Neural-network predictions for known or invented materials (not calculations):

| Formula | Space group | Method | Formation enthalpy [eV/atom] |
|---|---|---|---|
| LiAl2PS2 | Cmc21 | ML-r²SCAN | -1.17 |
| LaNaGe$_2$O$_6$ | C2/c | ML-r²SCAN | -2.41 |
| Tc$_4$Sr$_3$O$_{12}$ | Im$\bar{3}$m | ML-r²SCAN | -2.24 |
| Zn$_2$MgCa$_2$ | Immm | ML-r²SCAN | -0.20 |
| TiZnC$_2$ | Cmcm | ML-r²SCAN | -0.22 |
| AuSbS3 | P21/c | ML-r²SCAN+rVV10 | -0.11 |
| Sc6Cu3Ag9Sb11 | I-42d | ML-r²SCAN+rVV10 | -0.41 |
| Mo$_3$HoB$_7$ | R3m | ML-r²SCAN | -0.54 |
| Co$_5$Fe$_{12}$V$_2$Ba$_5$ | Imma | ML-r²SCAN | 0.22 |
| Cu$_2$CoSc$_6$ | Pnnm | ML-r²SCAN | -0.15 |
| ZrMnCu3Ge3O12 | Pma2 | ML-r²SCAN+U | -1.86 |
| Zn$_2$ScTe$_3$ | C2/m | ML-r²SCAN+rVV10 | -0.75 |
| TiTaMo6 | P4/mmm | ML-r²SCAN | -0.13 |
| InSb$_3$O$_{14}$As$_2$ | C2/m | ML-r²SCAN+rVV10 | -1.51 |
| Ag$_2$Li$_3$K$_3$Cs$_2$S$_5$ | I$\bar{4}$2m | ML-r²SCAN | -1.14 |
| Ho3Al2FeB12 | Pm | ML-r²SCAN | -0.55 |